| formula | symmetry | system | method | remark | result |
|---|---|---|---|---|---|
| FeVO4 | I41/a | (112) surface, from the bulk band edges | ML-r2SCAN | - | EA 5.75 eV |
| monoclinic Ta2Si2Te3O | C2/m | - | ML-r2SCAN | - | Poisson's ratio ν 0.247 |
| hexagonal Rh3HfGe2 | P63/mmc | - | ML-r2SCAN | - | second-order elastic constant C11 334 GPa |
| orthorhombic GeAsSe | Pnna | Cl substitutional on Se | ML-HSE06 | further charges may be stable | E_CBM - E(−/0) 0.75 eV |
| rhombohedral Zn6IrRhAg2 | R-3m | - | ML-r2SCAN | - | second-order elastic constant C44 36.4 GPa |
| cubic AgPd12La4 | Im-3m | - | ML-r2SCAN | - | solar-weighted absorptance of an optically thick sample 51.1 % |
| monoclinic Ni3CrAs4 | P2/m | - | ML-r2SCAN | - | second-order elastic constant C44 61.1 GPa |
| tetragonal CuNi5Sb2 | I4/mmm | - | ML-r2SCAN | - | N(EF) with SOC 0.67 per eV per atom |